These calculated values have been blurred a little, so none is exact.

Applied to LaAl0.5Sc0.5O3/La0.5Y0.5Al0.5Sc0.5O3 on La0.5Y0.5Al0.5Sc0.5O3(001), approximate dielectric-dependent hybrid + spin-orbit coupling gives the valence band lineup (first layer measured from the second layer) as about 0.1 eV.
Turning to C on O's site next to interstitial H in monoclinic ZrO2 (P21/c) (remark: C_O–H_i(+7) may not be converged), the approximate HSE06 metastable (7+/6+) level's depth below the conduction band minimum amounts to about 2.27 eV.
In the approximate HSE06 description of the fluorine–magnesium complex (F_{i}–Mg_{Si}) in alpha-quartz silica (remark: Mg_Si–F_i(-3) may not be converged; Mg_Si–F_i can rearrange into a lower defect), the (2-/3-) level's depth below the conduction band minimum is 3.6 eV.
Approximate HSE06 puts the metastable (0/-) level's depth below the conduction band minimum for the yttrium–lanthanum complex (Y_{Zr}–La_{Hf}) in ordered Hf0.5Zr0.5O2 (No. 7, ordered mixed crystal) at about 4.39 eV.
In the approximate r²SCAN description of Al on Hf's site next to La on Hf's site in HfZrO4 (Pc, an ordered alloy) (remark: the host may rearrange around Al_Hf–La_Hf(+2); the host may rearrange around Al_Hf–La_Hf(+1)), the (2+/+) level relative to the valence band maximum is about 0.0 eV.
Approximate HSE06 predicts the Eb (neutral defects, > 0 is attractive) for the lithium–iron complex (Li_{i}–Fe_{Ga}) in GaN (gallium nitride) to be 1.35 eV.
According to approximate r²SCAN, the energy change on moving from the main interface site to an interstitial site in the interface for Br as an interstitial at the interface of Ge on Si(110) (1.59×10¹⁴ per cm²) (remark: another sort of site lies lower) equals about -0.03 eV.
Going by approximate r²SCAN, the upper bound to the energy barrier for migration in three dimensions for palladium interstitial migration in SiO2 (silica) (No. 154, α-quartz, q=0) should be about 0.64 eV.
If you need the rigid work of separation for crystalline MoV deposited on a-HfSiO4 (remark: a learned potential made the glass), approximate r²SCAN gives about 2.04 J/m2.
The approximate r²SCAN functional places the interface segregation energy with respect to a bulk-like site in GaAs for S substituting for As or P at the In0.5Ga0.5P/GaAs(001) interface (sheet concentration of 0.78×10¹⁴ atoms/cm²) at about -0.2 eV.
In the case of InSb(110) on a MgB7(011) substrate, the conduction band lineup (film measured from the substrate) from approximate r²SCAN+rVV10 with HSE06 band edges is -1.17 eV.
